Neural-network predictions:

With ML-r²SCAN, we obtain for monoclinic Cs6Al6ZnS13 (space group Pm) (at T = 300 K) an isochoric heat capacity per unit volume of 1.27 MJ/(m³ K).

With ML-r²SCAN, we obtain for orthorhombic SrGdO2Cl (space group Cmcm) (at T = 300 K) an isochoric heat capacity per unit volume of 1.79 MJ/(m³ K).

With ML-r²SCAN, we obtain for orthorhombic Au2GeO3 (space group P212121) (at T = 300 K) an isochoric heat capacity per unit volume of 2.10 MJ/(m³ K).

With ML-r²SCAN, we obtain for monoclinic Zn2TeO (space group Cm) (at T = 300 K) an isochoric heat capacity per unit volume of 1.94 MJ/(m³ K).

With ML-r²SCAN, we obtain for CuSO4 (space group P21/c) (at 300 K) an isochoric heat capacity per unit volume of 2.33 MJ/(m³ K).

Calculations on monoclinic Tb4N2S3 (space group C2/m) (at T = 300 K) with ML-r²SCAN yield an isochoric heat capacity per unit volume of 1.68 MJ/(m³ K).

Calculations on YON (space group R3) (at 300 K) with ML-r²SCAN yield an isochoric heat capacity per unit volume of 2.41 MJ/(m³ K).

Calculations on Gd2(CN2)3 (space group R-3c) (at 300 K) with ML-r²SCAN yield an isochoric heat capacity per unit volume of 1.66 MJ/(m³ K).

With ML-r²SCAN, we obtain for orthorhombic ZnFeON (space group Pmc21) (at T = 300 K) an isochoric heat capacity per unit volume of 2.75 MJ/(m³ K).

Calculations on monoclinic PbNiO2 (space group C2/m) (at T = 300 K) with ML-r²SCAN yield an isochoric heat capacity per unit volume of 2.29 MJ/(m³ K).

With ML-r2SCAN+U, we obtain for LiFe8O12 (space group C2) (at 300 K) an isochoric heat capacity per unit volume of 3.07 MJ/(m³ K).

Calculations on cubic Zr3GeO8 (space group P-43m) (at T = 300 K) with ML-r²SCAN yield an isochoric heat capacity per unit volume of 2.81 MJ/(m³ K).

With ML-r2SCAN+U, we obtain for rhombohedral Cs4CdZn3F12 (space group R-3m) (at T = 300 K) an isochoric heat capacity per unit volume of 2.27 MJ/(m³ K).

With ML-r2SCAN+U, we obtain for rhombohedral ScAl2CrO6 (space group R3) (at T = 300 K) an isochoric heat capacity per unit volume of 3.00 MJ/(m³ K).

With ML-r²SCAN, we obtain for monoclinic Ca4Te2MoWO16 (space group C2) (at T = 300 K) an isochoric heat capacity per unit volume of 2.35 MJ/(m³ K).

With ML-r2SCAN+rVV10, we obtain for ZnB2S2Se2 (space group C2) (at 300 K) an isochoric heat capacity per unit volume of 1.91 MJ/(m³ K).

Calculations on YF3 (space group P1) (at 300 K) with ML-r²SCAN yield an isochoric heat capacity per unit volume of 2.85 MJ/(m³ K).

With ML-r²SCAN, we obtain for YLuV2O8 (space group I-4m2) (at 300 K) an isochoric heat capacity per unit volume of 2.36 MJ/(m³ K).

Calculations on monoclinic Sr4CoAg2GeS7 (space group C2/c) (at T = 300 K) with ML-r2SCAN+rVV10 yield an isochoric heat capacity per unit volume of 1.70 MJ/(m³ K).

Calculations on rhombohedral Rb2LiAlH6 (space group R-3m) (at T = 300 K) with ML-r²SCAN yield an isochoric heat capacity per unit volume of 1.61 MJ/(m³ K).

Calculations on hexagonal Cs3Cr2Br9 (space group P63/mmc) (at T = 300 K) with ML-r2SCAN+U+rVV10 yield an isochoric heat capacity per unit volume of 1.23 MJ/(m³ K).

With ML-r2SCAN+rVV10, we obtain for rhombohedral RbGdZnTe3 (space group R3m) (at T = 300 K) an isochoric heat capacity per unit volume of 1.16 MJ/(m³ K).

With ML-r²SCAN, we obtain for triclinic YWO4Br (space group P-1) (at T = 300 K) an isochoric heat capacity per unit volume of 1.79 MJ/(m³ K).

Calculations on trigonal Sr2GeSb4S10 (space group P-31m) (at T = 300 K) with ML-r2SCAN+rVV10 yield an isochoric heat capacity per unit volume of 1.51 MJ/(m³ K).